Calculated results with some random noise added

| Formula | Case | Functional | Remark | Result |
|---|---|---|---|---|
| A-lanthana | Hf dopant on a La site | approximate HSE06 hybrid DFT | - | transition level (+1/-1) above Ev 4.62 eV |
| 4H-silicon carbide | S–C defect pair (S_C–Cᵢ) | approximate HSE06 hybrid DFT | S_C–C_i(+3) is lower with its parts further apart; the host may rearrange around S_C–C_i(+3); S_C–C_i(+2) is lower with its parts further apart | triple donor level (+3/+2) above Ev 0.58 eV |
| sapphire (aluminum oxide) | C–F defect pair (C_O–F_O) | approximate HSE06 hybrid DFT | C_O–F_O(-1) has rearranged away from the named sites | transition level (-1/-3) above Ev 8.19 eV |
| monoclinic hafnia | Ca–Ta defect pair (Ca_Hf–Ta_Hf) | approximate HSE06 hybrid DFT | the host may rearrange around Ca_Hf–Ta_Hf(+1) | transition level (+1/-1) above Ev 0.85 eV |